Estimates from a network trained on simulations for known or invented materials

crystal & theory & valence offset (film less substrate) [eV] \\
\hline
SiC(110) [F-43m] deposited on orthorhombic perovskite NaMgF3(001) & ML-r2SCAN+rVV10 with HSE06 band edges & 5.87 \\